Surrogate-model predictions

| Formula | Symmetry | Case | Method | Remark | Result |
|---|---|---|---|---|---|
| diamond cubic Si | - | zinc at a substitutional site complexed with vanadium at an interstitial site | surrogate HSE06 | - | complex binding energy for Zn_Si⁻ + vanadiumᵢ²⁺ → (Zn_Si-vanadiumᵢ)⁺ (positive if bound) 1.96 eV |
| ZrSiO4 | I41/amd | nearest-neighbour configuration of the F-on-O substitution and Ga at a site normally held by Zr | ML-predicted HSE06 | - | charge-conserving binding energy for F_O(+1) + Ga_Zr(0) → F_O–Ga_Zr(+1) 0.47 eV |
| alpha-Al2O3 | R-3c | Ge in place of one Al atom next to P replacing an O atom | ML-predicted HSE06 | shallow levels aren't counted | E_C − ε(+6/+4) 7.86 eV |
| wurtzite GaN | - | complex of substitutional Cu on the Ga sublattice and a missing Ga atom | surrogate HSE06 | shallow levels aren't counted | ε(0/-1) above the valence band maximum 1.34 eV |
| In0.5Ga0.5As, with In and Ga in alternate (001) planes (the real alloy is mostly random) | - | F_As with a neighbouring V_As in charge state +3 | ML-predicted HSE06 | - | activation energy for migration 2.2 eV |
| β-SiC | - | missing carbon atom paired with a copper interstitial | estimated HSE06 | - | pair binding energy (v_C(+2) + Cu_i(+1) → v_C–Cu_i(+3)) 0.2 eV |
| monoclinic ZrO2 | P21/c | As on O's site next to Ge on Zr's site | ML-HSE06 | - | binding energy (positive if they attract) (As_O(-1) + Ge_Zr(0) → As_O–Ge_Zr(-1)) 1.47 eV |
| monoclinic HfO2 | - | Nb substituting for Hf next to an extra, interstitial F atom | ML-predicted HSE06 | - | binding energy in the neutral charge state 2.83 eV |
| wurtzite AlN | P63mc | B on Al's site next to In on Al's site | ML-HSE06 | shallow levels aren't counted | (+1/0) level measured from the valence band maximum 0.64 eV |
| hexagonal La2O3 | - | Cd on La's site next to F on O's site | ML-predicted HSE06 | - | binding energy (attraction positive) for Cd_La(-1) + F_O(+1) → Cd_La–F_O(0) 0.41 eV |
| beta-Ga2O3 | C2/m | Cd at a Ga site next to a Te_O substitution | surrogate HSE06 | shallow levels aren't counted | +5/+3 charge-state transition energy above the VBM 0.95 eV |
| SiGe, ordered as zinc blende (the real alloy is random) | - | Li on Ge's site next to S on Ge's site | ML-predicted HSE06 | - | binding energy (positive if they attract) (Li_Ge(-2) + S_Ge(+2) → Li_Ge–S_Ge(0)) 1.56 eV |